Machine-learned estimates follow: all values approximate what the named method would give, and none is a calculation or measurement. Some random noise has been added.

At the ML-HSE06 level, the interstitial detachment energy (cost of moving the added interstitial far from the cluster, all species neutral) for the defect in Ge made by adding one B atom in an interstitial position to a single B2V defect is 5.12 eV.
The pair dissociation energy (energy needed to split the neutral pair into isolated neutral defects) for the N-on-Si substitution next to a single Ga atom replacing Si in SiGe, ordered as zinc blende (the real alloy is random), according to ML-HSE06, is 1.52 eV.
In the case of In on Si(110) with the B interstitial at the interface (remark: an idealized interface), the bulk-to-interface transfer energy (dopant energy at the best interface site minus that in the semiconductor) from ML-r2SCAN is -2.48 eV.
For substitutional Cl on the S site immediately neighbouring Se occupying one S site in monolayer MoS2, the neutral complex binding energy expected from ML-HSE06 is 1.04 eV.
With exchange and correlation described by ML-HSE06, the pair binding energy for a vacancy on the Ga sublattice and W at a site normally held by Ga on neighbouring sites in GaSb (F-43m) (remark: all defects neutral) is 0.8 eV.
System: an extra Cl atom between lattice sites in the first coordination shell of a single Mn interstitial in Ge (remark: all defects neutral); functional: ML-HSE06; defect-pair binding energy: about 0.6 eV.
The ML-HSE06 number for the pairwise binding energy of a complex of O substituting for F and Li at a site normally held by Ca at nearest-neighbour separation in fluorite CaF2 (remark: all defects neutral) is 1.0 eV.
Modelling an interstitial Li atom directly beside the Sr_Si substitutional defect in SiGe with ML-HSE06, one finds that the neutral complex binding energy is 1.99 eV.
